Machine-learning estimates, not calculations

estimated r²SCAN+rVV10 gives Ta2Se(001) [P4/nmm] covered by FeNi3(110) [Pm-3m] a work of separation of 1.8 J/m².
estimated r²SCAN+rVV10 gives KAs(001) [P2_12_12_1] covered by Mo3Si(110) [Pm-3n] (remark: this method failed a lab check: work of separation) a work of separation of 0.8 J/m².
estimated r²SCAN+rVV10 predicts that Mo(110) on Ga2O3(010) (β-gallia structure) (remark: this method failed a lab check: a work of adhesion's change between two substrates) has a work of separation of 3 J/m².
estimated r²SCAN+rVV10 gives Pm-3m TmMg(100) on Cmcm InPO4(011) (remark: this method failed a lab check: work of separation) a work of separation of 3.8 J/m².
estimated r²SCAN+rVV10 predicts that F-43m CuI(110) on P21/c As2S3(010) has a work of separation of 0.3 J/m².
estimated r²SCAN+rVV10 predicts that LaZn(110) [Pm-3m] covered by BaMoO3(100) [Pm-3m] has a work of separation of 3 J/m².
estimated r²SCAN+rVV10 gives Cmcm ZrGe2(010) on P63/mmc WS2(0001) (remark: this method failed a lab check: work of separation) a work of separation of 0.9 J/m².
estimated r²SCAN+rVV10 predicts that Pm-3m Sr3SnO(100) on Fm-3m BaS(100) (remark: this method failed a lab check: work of separation) has a work of separation of 0.6 J/m².
estimated r²SCAN+rVV10 predicts that La4Ti3O12(10-14) [R-3] covered by Ni3S2(10-11) [R32] (remark: this method failed a lab check: work of separation) has a work of separation of 0.8 J/m².
estimated r²SCAN+rVV10 gives Gd2BiO2(001) [I4/mmm] covered by CoSi(100) [P2_13] a work of separation of 2.4 J/m².
estimated r²SCAN+rVV10 predicts that NbIr(101) [P4/mmm] covered by TaB2(10-11) [P6/mmm] has a work of separation of 3.8 J/m².
estimated r²SCAN+rVV10 predicts that TaB2(10-12) [P6/mmm] covered by Nb2B3(010) [Cmcm] has a work of separation of 5.4 J/m².
estimated r²SCAN+rVV10 gives YIr2(111) [Fd-3m] covered by LaMg3(111) [Fm-3m] a work of separation of 3.8 J/m².
estimated r²SCAN+rVV10 gives Be(10-10) [P6_3/mmc] covered by TiC(100) [Fm-3m] a work of separation of 2.6 J/m².
estimated r²SCAN+rVV10 predicts that Pm-3m ZrRu(100) on C2/m Hf2Te(001) has a work of separation of 2.6 J/m².
estimated r²SCAN+rVV10 gives Pt3Sn(111) in contact with FeB-structured TiB(101) (remark: this method has passed no lab check, and failed one on pairs that react) a work of separation of 3.6 J/m².